# Values estimated by a neural network

Li5AlSe4 [P-42m], native Al interstitial (Al_i), growth conditions most conducive to defect formation | ML-r2SCAN+rVV10 with HSE06 band edges (remark: further charges may be stable) | defect formation energy E^f for a mid-gap Fermi level: 2.5 eV
non-crystalline Ge0.09Sb0.13Te0.72Se0.06 | ML-r2SCAN with HSE06's shift (remark: a learned potential made the glass; this method failed a lab check) | estimated optical band gap (Tauc): 0.6 eV